Surrogate-model predictions

wurtzite zinc oxide, Na replacing Zn neighboring interstitial C by surrogate hybrid DFT (HSE06) (remark: shallow levels aren't counted) → transition level above valence band (+1/0) 1.67 eV
hexagonal boron nitride, Ca replacing B neighboring a missing N atom by estimated hybrid DFT (HSE06) (remark: shallow levels aren't counted) → transition level above valence band (0/-1) 4.32 eV
CuAu-I ordered InGaAs2 (space group P-4m2), Be on Ga's site next to Re on In's site, an ordered alloy by ML-hybrid DFT (HSE06) (remark: shallow levels aren't counted) → transition level above valence band (+1/0) 0.37 eV
w-aluminum nitride, As replacing N neighboring interstitial Li by surrogate hybrid DFT (HSE06) (remark: shallow levels aren't counted) → transition level above valence band (+1/-1) 5.21 eV
β-Si3N4 (space group P63/m), interstitial Cr next to interstitial H by surrogate hybrid DFT (HSE06) (remark: shallow levels aren't counted) → transition level above valence band (+1/0) 2.67 eV
wurtzite gallium nitride, Fe replacing Ga neighboring Y replacing Ga by ML-predicted hybrid DFT (HSE06) (remark: shallow levels aren't counted) → transition level above valence band (+1/0) 0.06 eV
diamond-cubic germanium, substitutional Cl atom neighboring interstitial N by ML-hybrid DFT (HSE06) (remark: shallow levels aren't counted) → transition level above valence band (+2/+1) 0.29 eV
HfZrO4 (space group Pc), Fe on Hf's site next to Ge on Zr's site, an ordered alloy by ML-predicted hybrid DFT (HSE06) (remark: shallow levels aren't counted) → transition level above valence band (-1/-2) 3.27 eV